ML estimates.

monoclinic CaSeO3 [No. 11]
functional: ML-r2SCAN shifted to the HSE06 gap
real refractive index (589 nm): 1.89

CuGaO2 [Pnma]
functional: ML-r2SCAN+rVV10 shifted to the HSE06 gap
real refractive index (589 nm): 2.27

orthorhombic Pd3ZnS6 [No. 65]
functional: ML-r2SCAN shifted to the HSE06 gap
real refractive index (589 nm): 4.34

trigonal Ce2P2Te [No. 164]
functional: ML-r2SCAN shifted to the HSE06 gap
real refractive index (589 nm): 4.12

triclinic AuPoBr8 [No. 2]
functional: ML-r2SCAN+rVV10 shifted to the HSE06 gap
real refractive index (589 nm): 2.97

orthorhombic SbF5 [No. 62]
functional: ML-r2SCAN+rVV10 shifted to the HSE06 gap
real refractive index (589 nm): 1.47

C4H4Cl6Rb2P2 [P21/c]
functional: ML-r2SCAN+rVV10 shifted to the HSE06 gap
real refractive index (589 nm): 1.76

orthorhombic Cu4Cr3Mg2O15 [No. 17]
functional: ML-r2SCAN+U shifted to the HSE06 gap
real refractive index (589 nm): 2.28

LiRh(SO4)2 [C2/m]
functional: ML-r2SCAN shifted to the HSE06 gap
real refractive index (589 nm): 1.87

orthorhombic Mg2Zr2H11C13N5 [No. 47]
functional: ML-r2SCAN+rVV10 shifted to the HSE06 gap
real refractive index (589 nm): 1.93

orthorhombic ZnRb2Cl4 [No. 62]
functional: ML-r2SCAN+rVV10 shifted to the HSE06 gap
real refractive index (589 nm): 1.65

monoclinic LiTeH3At [No. 4]
functional: ML-r2SCAN shifted to the HSE06 gap + spin-orbit coupling
real refractive index (589 nm): 2.23

triclinic Na8Co2SbIrO12 [No. 2]
functional: ML-r2SCAN+U shifted to the HSE06 gap
real refractive index (589 nm): 2.23

orthorhombic La3LiO5 [No. 33]
functional: ML-r2SCAN shifted to the HSE06 gap
real refractive index (589 nm): 2.04

Rb3Na3MgBr8 [R-3m]
functional: ML-r2SCAN+rVV10 shifted to the HSE06 gap
real refractive index (589 nm): 1.66

Rb2UH6 [P42/mnm]
functional: ML-r2SCAN+U shifted to the HSE06 gap
real refractive index (589 nm): 1.84

trigonal MgPbCaCl6 [No. 163]
functional: ML-r2SCAN+rVV10 shifted to the HSE06 gap
real refractive index (589 nm): 1.87

Eu(SH)I [P63mc]
functional: ML-r2SCAN+rVV10 shifted to the HSE06 gap
real refractive index (589 nm): 2.03

monoclinic MnSnSrO5 [No. 15]
functional: ML-r2SCAN+U shifted to the HSE06 gap
real refractive index (589 nm): 2.24

triclinic Li22H34N2Rh2O20 [No. 2]
functional: ML-r2SCAN+rVV10 shifted to the HSE06 gap
real refractive index (589 nm): 1.67

orthorhombic CuAc2CsTeSe3 [No. 63]
functional: ML-r2SCAN+rVV10 shifted to the HSE06 gap
real refractive index (589 nm): 2.61

rhombohedral FeV2O10I2 [No. 160]
functional: ML-r2SCAN+U shifted to the HSE06 gap
real refractive index (589 nm): 2.41

tetragonal W4TbAg5O16 [No. 88]
functional: ML-r2SCAN shifted to the HSE06 gap
real refractive index (589 nm): 2.11

monoclinic PbRh6Zr7La2O28 [No. 15]
functional: ML-r2SCAN shifted to the HSE06 gap
real refractive index (589 nm): 2.62

monoclinic WLaO4Cl [No. 14]
functional: ML-r2SCAN shifted to the HSE06 gap
real refractive index (589 nm): 2.05

CsSbO6 [P21/c]
functional: ML-r2SCAN+rVV10 shifted to the HSE06 gap
real refractive index (589 nm): 1.73

trigonal In2Al3Sc3Y6Se21 [No. 164]
functional: ML-r2SCAN shifted to the HSE06 gap
real refractive index (589 nm): 2.85

cubic V2SnO7 [No. 205]
functional: ML-r2SCAN shifted to the HSE06 gap
real refractive index (589 nm): 1.97

BeAgVO4 [Pnma]
functional: ML-r2SCAN shifted to the HSE06 gap
real refractive index (589 nm): 2.21

monoclinic WCaSrBaO6 [No. 7]
functional: ML-r2SCAN shifted to the HSE06 gap
real refractive index (589 nm): 2.07

monoclinic PbC4N2H4F2 [No. 12]
functional: ML-r2SCAN+rVV10 shifted to the HSE06 gap
real refractive index (589 nm): 1.86

škáchaite (CaCoC2O6)
functional: ML-r2SCAN+U shifted to the HSE06 gap
real refractive index (589 nm): 1.72